| Formula | Space group | Case | Theory | Remark | Result |
|---|---|---|---|---|---|
| amorphous Ge12Se69Te19 | - | - | ML-r2SCAN with HSE06's shift | a learned potential made the glass; this method failed a lab check | estimated Eg (Tauc) 1.19 eV |
| BeNi₂Sn | Fm-3m, cubic | - | ML-DFT-HSE06 | - | estimated band gap 0.00 eV |
| Hf₃AlN (001)/TiO₂ (100) [P4₂/mnm] stack | - | - | ML-r2SCAN+rVV10 | this method failed a lab check | interfacial work of separation 2.48 J m-2 |
| single-layer Bi₂Se₃ in contact with TaC (100) | - | - | ML-r2SCAN+rVV10 with HSE06 band edges | this method failed a lab check | electron injection barrier -0.89 eV |
| CaBi6V4O20 | P-1 | interstitial H | ML-DFT-HSE06 | further charges may be stable | (+/0) charge transition level above the VBM 2.60 eV |
| AlCuTe₂ | I-42d, tetragonal | Al on the Te site | ML-r2SCAN with HSE06 band edges | further charges may be stable | (+/0) charge transition level above the VBM 0.59 eV |
| NiGe (001)/Al₅C₃N (0001) Schottky contact | - | - | ML-r2SCAN+rVV10 with HSE06 band edges | this method failed a lab check | electron injection barrier 0.77 eV |
| amorphous Si₀.₈₇Sr₀.₀₆La₀.₀₅Ti₀.₀₂O₁.₉₂ | - | - | ML-DFT-HSE06 | a learned potential made the glass | estimated band gap including tail states 5.29 eV |
| As₁₂Ge₃P₈Sb₂Y₂₇(001) slab | I4/m, tetragonal | - | ML-DFT-PBEsol | - | work function Φ 3.75 eV |
| interface between CuPd (110) and ScPO₄ (100) (zircon structure) | - | - | ML-r2SCAN+rVV10 | this method failed a lab check | interfacial work of separation 0.75 J m-2 |
| Au₄BiY(0001) slab | P6/mmm, hexagonal | - | ML-DFT-r2SCAN | - | work function Φ 4.16 eV |
| BLi₅S₄(031) slab | Pmmn, orthorhombic | - | ML-DFT-r2SCAN | - | r²SCAN adsorption energy of NH₃ -0.91 eV |
| La3Ag7Tl4 | C2/m | (112) surface | ML-DFT-r2SCAN | - | work function Φ 3.68 eV |
| AgGa₂Sr₂(100) slab | C2/c, monoclinic | - | ML-DFT-r2SCAN | - | work function Φ 2.60 eV |
| SZn | F-43m, cubic | Zn vacancy migration, ion charge: 2, path: the easiest | ML-r2SCAN+rVV10 on a learned potential's paths | - | E_mig 1.22 eV |
| GeNaS₄ | I-4, tetragonal | - | ML-r2SCAN+rVV10 | - | modulus of rigidity 7.5 GPa |
| Rb2Mg3(HPO3)4 | C2/c | - | ML-r2SCAN+U | - | conduction-band effective mass 1.02 m0 |
| YF₃ (010) on top of TiCoSb (110) | - | - | ML-r2SCAN+rVV10 with HSE06 band edges | - | Ev(film) - Ev(substrate) -6.38 eV |
| Tl2HfSe3 | P21/m | - | ML-r2SCAN and r2SCAN+rVV10 | - | high-frequency dielectric constant 9.4 |
| Bi₈O₂₄SSe₃ | P2₁/c, monoclinic | - | ML-DFT-HSE06 | - | high-frequency dielectric constant 4.44 |
| YNbO4 | C2/m | Y migration by the vacancy mechanism, charge: 3, path: the easiest | ML-r2SCAN on a learned potential's paths | - | E_mig 1.99 eV |
| ordered Al₀.₇₅Ga₀.₂₅ | R-3m, rhombohedral | - | ML-DFT-r2SCAN | - | mean linear CTE at 300 K 19.8 ppm/°C |
| C₂F₃La₂LiN₄ | C2/c, monoclinic | Li–La antisite pair, charge: 0 | ML-DFT-r2SCAN | - | site-exchange energy for two neighboring atoms 2.78 eV |
| interface between Ti₂AlC and InAs (100) | - | - | ML-DFT-r2SCAN | - | specific interfacial energy -0.28 J m-2 |
| Cu₃₀MoO₂₁Sr₃ | P6₃cm, hexagonal | - | ML-r2SCAN+U | - | valence-band hole effective mass 7.5 m0 |
| amorphous Al₀.₆₅Mg₀.₃₅O₁.₃₃ | - | - | ML-r2SCAN+rVV10 | a learned potential made the glass | formation energy relative to the pure elements -3.14 eV/atom |
| Ag3TeCl | R3 | - | ML-DFT-HSE06 | - | high-frequency dielectric constant 6.92 |
| amorphous SmN deposited on GaN | - | - | ML-r2SCAN with hybrid band edges | a learned potential made the glass; this method failed a lab check; 4f levels left out | conduction band offset (insulator relative to the semiconductor) 0.03 eV |
| Ba₆Na₃SeSr₂Te₁₁U | C2/m, monoclinic | - | ML-DFT-r2SCAN | - | electronic contribution to the dielectric constant from r2SCAN 5.84 |
| β-(AlₓGa₁₋ₓ)₂O₃ (x = 0.75)/β-Al₀.₅In₀.₂₅Ga₁.₂₅O₃ heterostructure, pseudomorphic on β-Ga₂O₃(−201) | - | - | an ML model of a dielectric-dependent hybrid + SOC | this method failed a lab check | Ec(second layer) - Ec(first layer) -0.93 eV |
| Sc3ZrC2NHF | R3m | - | ML-DFT-r2SCAN | - | estimated band gap 0.09 eV |
| amorphous W₀.₇₈Zr₀.₁₄Cr₀.₀₈ | - | - | ML-DFT-r2SCAN | a learned potential made the glass; the modulus is about 15% above a fully relaxed glass's | Young's modulus 175 GPa |